Approximate values from a learned model for real and hypothetical materials (not calculations)

amorphous aluminum zirconium silicon oxide (Zr/(Al+Zr+Si) = 0.18, Si/(Al+Zr+Si) = 0.03) by ML-r2SCAN+rVV10 (remark: a learned potential made the glass) -> formation energy per atom (E_form) -3.30 eV atom⁻¹
trigonal KBi4AsAuSeS8 in P3, No. 143, neutral S monovacancy, S-rich limit by ML-DFT-r2SCAN -> formation energy 0.52 eV